Approximate values: calculated results with some random noise added.

Our approximate r2SCAN+rVV10 with HSE06 band edges estimate of the conduction band lineup (Ba3As14 measured from BaTiO3) for Ba3As14(010) (P21/c)/BaTiO3(010) (Amm2) is about 0.39 eV.
In this work, the conduction band lineup (ScAl3N4 measured from Si2N2O) for ScAl3N4(010) (Cm) [wurtzite (11-20)]/Si2N2O(100) (Cmc21) at the approximate r2SCAN+rVV10 with HSE06 band edges level is about -0.75 eV.
With exchange and correlation described by approximate r2SCAN+rVV10 with HSE06 band edges, the conduction band lineup (InNbO4 measured from ZnTe) for InNbO4(110) (P2/c)/ZnTe(110) (F-43m) is about 0.31 eV.
Applied to Cmc21 BaMgF4(010) on I-42d MgSiAs2(101), approximate r2SCAN+rVV10 with HSE06 band edges gives the conduction band lineup (BaMgF4 measured from MgSiAs2) as 2.58 eV.
The approximate r2SCAN+rVV10 with HSE06 band edges result for the conduction band lineup (CdSnP2 measured from Sr3Sn2O7) of CdSnP2(100) (I-42d)/Sr3Sn2O7(100) (Cmcm) is 0.25 eV.
Modelling CdS(10-10) (P63mc)/BaWO4(101) (I41/a) with approximate r2SCAN+rVV10 with HSE06 band edges, one finds that the conduction band lineup (CdS measured from BaWO4) is -2.35 eV.
The conduction band lineup (AlP measured from AlInAs2) obtained with approximate r2SCAN+rVV10 with HSE06 band edges for AlP(100) (F-43m)/AlInAs2(001) (P-4m2) [zincblende (100)] is 0.90 eV.
We consider LuTaO4(010) (P2/c)/SrZn2As2(0001) (P-3m1), for which the approximate r2SCAN+rVV10 with HSE06 band edges conduction band lineup (LuTaO4 measured from SrZn2As2) is about 0.84 eV.
Based on approximate r2SCAN+rVV10 with HSE06 band edges, the conduction band lineup (CsICl2 measured from HfSiO4) for CsICl2(11-20) (R-3m)/HfSiO4(101) (I41/amd) is estimated at about -3.9 eV.
For BaSnO3(100) (Pm-3m)/InGaSb2(001) (P-4m2) [zincblende (100)], we find the approximate r2SCAN+rVV10 with HSE06 band edges conduction band lineup (BaSnO3 measured from InGaSb2) to be about -0.35 eV.
For I-43d Sc4C3(110) on P4/nmm LaOF(100), the conduction band lineup (Sc4C3 measured from LaOF) at the approximate r2SCAN+rVV10 with HSE06 band edges level of theory is -1.56 eV.
Within approximate r2SCAN+rVV10 with HSE06 band edges, the conduction band lineup (BaTiO3 measured from YNiBi) for BaTiO3(100) (P4mm)/YNiBi(100) (F-43m) comes to about -0.90 eV.
The approximate r2SCAN+rVV10 with HSE06 band edges data give the conduction band lineup (TiPtGe measured from ZrS3) for TiPtGe(110) (F-43m)/ZrS3(001) (P21/m) as about 1.0 eV.
For PtO2(010) (Pnnm)/CaF2(110) (Fm-3m), the conduction band lineup (PtO2 measured from CaF2) expected from approximate r2SCAN+rVV10 with HSE06 band edges is -6.7 eV.
For PdF4(110) (Fdd2)/ZrO2(101) (P42/nmc), the conduction band lineup (PdF4 measured from ZrO2) expected from approximate r2SCAN+rVV10 with HSE06 band edges is about -3.31 eV.
This section concerns R-3c Al2O3(01-12) on F-43m BeS(110), whose conduction band lineup (Al2O3 measured from BeS) in approximate r2SCAN+rVV10 with HSE06 band edges is 1.16 eV.
